# Estimates from a network trained on simulations for possibly hypothetical materials (not calculations)

With ML-DFT (r2SCAN), we obtain for the (101̄1) surface plane of ZnMgSrN₂ (space group P3) an ionization potential (IP) of 2.9 eV.